Machine-learning estimates for known or invented materials (not first-principles results):

We ran ML-r2SCAN+rVV10 on HgSc3Te5 (space group P4mm, No. 99) and found that its imaginary relative permittivity (2nk) at 633 nm is 10.2.
We ran ML-r2SCAN+U on Mn2O6SrY (space group I-42m, No. 121) and found that its imaginary relative permittivity (2nk) at 633 nm is 2.9.
When AlMgN8Ti6 (space group C2/m, No. 12) is calculated with ML-r2SCAN, the imaginary relative permittivity (2nk) at 633 nm is 3.0.
When Cl5Zn6 (space group Immm) is calculated with ML-r2SCAN, the imaginary relative permittivity (2nk) at 633 nm is 4.2.
When BNNiZr (space group P4/nmm, No. 129) is calculated with ML-r2SCAN, the imaginary relative permittivity (2nk) at 633 nm is 13.5.
When Al3P (space group I-4) is calculated with ML-r2SCAN, the imaginary relative permittivity (2nk) at 633 nm is 32.8.
When Ca4Sb3Se (space group I4/mmm, No. 139) is calculated with ML-r2SCAN+rVV10, the imaginary relative permittivity (2nk) at 633 nm is 2.0.
When Mg4Si5Sr4Y2 (space group P-1, No. 2) is calculated with ML-r2SCAN, the imaginary relative permittivity (2nk) at 633 nm is 16.7.
When CuGe2Pt3 (space group Pmc21, No. 26) is calculated with ML-r2SCAN, the imaginary relative permittivity (2nk) at 633 nm is 20.9.
We ran ML-r2SCAN on BiO2 (space group P4/mmm, No. 123) and found that its imaginary relative permittivity (2nk) at 633 nm is 0.1.
We ran ML-r2SCAN+rVV10 on MnTe3 (space group Cmcm, No. 63) and found that its imaginary relative permittivity (2nk) at 633 nm is 15.2.
When CuHf2Ir2Lu6Zn (space group P-3m1, No. 164) is calculated with ML-r2SCAN, the imaginary relative permittivity (2nk) at 633 nm is 14.7.
When Ir2Sb2Sn (space group P63/mmc, No. 194) is calculated with ML-r2SCAN, the imaginary relative permittivity (2nk) at 633 nm is 14.0.
We ran ML-r2SCAN on Au3Mg3Pd2Ru (space group P-62m, No. 189) and found that its imaginary relative permittivity (2nk) at 633 nm is 18.7.
When CrNb6Pt (space group Amm2, No. 38) is calculated with ML-r2SCAN, the imaginary relative permittivity (2nk) at 633 nm is 29.5.
When Ir3Nb4PdRu4Sn4 (space group I4/mmm, No. 139) is calculated with ML-r2SCAN, the imaginary relative permittivity (2nk) at 633 nm is 26.0.